Estimates, from a fitted model

# ML-estimated energy gap [eV]; ML-estimated mean atomic volume [Å³ per atom]
Ba2SrS5: 2.64, 28
CsScTe2: 1.78, 36
yttrium sesquiselenide (Y2Se3): 2.22, 28
NaDyGe0.02Pd5.98O8: 0.40, 11.8
AsCdLi: 0.60, 20
Br2CoF5: 3.27, 17.3
Na9S24Sb13: 1.77, 25
ordered Mg0.5Hg0.5Se (space group #26): 1.58, 27
AgP2SbSe6: 1.67, 25
Na1.8K0.2S2O7: 6.89, 13.1
Cs3Sc2As5O14: 4.62, 17.3
CuGa0.17In0.83Te2: 1.05, 29
AsLi3O3: 4.90, 11.5
CdCsSbSe3: 1.84, 32
BaAg1.25Na0.75GeS4: 2.53, 24
Cs2MnSn3Te8: 0.90, 39
Ag3CsTe2: 0.87, 30
CsAl(SnSe3)2: 2.11, 31
Sb2Se1.26S1.74: 1.41, 25
Hg0.6Ca0.4Cl2: 4.48, 27
I3La8Na3O28Si2: 3.87, 13.9
Ag0.85Na0.15ScS2O8: 4.74, 13.2
Pb0.8Ca0.2SbO2Cl: 2.98, 19.2
KInI3: 2.18, 42
Cl3N3O4Sr: 3.20, 18.3
KYSe2: 3.27, 29
Cu1.26Ag0.74ZnSnS4: 1.53, 21
BaCoS4Ti: 0.73, 21
Gd2TeSnO4: 1.87, 16.7
CuScTe2: 0.54, 25
Ag2GeS4Zn: 2.54, 21
ZnSc2S3.88Se0.12: 2.04, 21